Estimates, from a fitted model

Columns: ML-estimated elastic constant C12 [GPa]; ML-estimated hardness [HV]; ML-estimated total thermal conductivity [W m⁻¹ K⁻¹]; ML-estimated atomic volume Ω [Å³]; ML-estimated shear modulus [GPa]
W5NBr2 (I4/mcm): 110 670 7.2 17.22 49
Pt15Nb85: 140 556 18 17.49 73
Ho2Pb2O7 (Fd-3m): 100 981 1.6 13.52 75
NdTe0.392S1.568: 51 279 1.3 23.7 35
Tm3Gd: 29 68 9 30.6 27
Fe0.2Mn0.8: 80 585 10 12.32 75
Ce2Sb5Ni2Ag3: 61 303 7.7 22.1 32
NbMoGa: 140 751 15 15.86 100
GaYb4RbSe8: 25 280 0.8 26.6 20
Fe0.22Ni0.78: 150 146 110 11.12 80
Ca0.9Eu0.1: 15 47.1 32 43.8 8
SBr6: 5.5 54 0.9 32.1 4.6
Mg2S: 33 139 38 19.91 27
CrB1.94P0.06: 110 1867 33 7.85 170
Mo0.98Ta0.02NbV: 160 474 47 15.84 60
VDyS4: 26 307 2.3 21.7 23
PbMg0.6Ta0.4O3: 80 660 1.8 12.92 66
FeTl2F5: 25 129 1.2 17.56 11
Be2NaF5: 19 233 3.5 11.81 21
SnCdMg: 32 213 12 25.1 24
Fe6Dy4Ba3Ge3O21: 100 677 2.1 13.25 54
Cs0.95Li0.05Br (Fm-3m): 8 17.3 0.66 41.7 7.3
Rb2AgBiCl6: 21 78 0.43 30.5 9
GaB3 (Pm-3m): 50 1821 51 9.66 100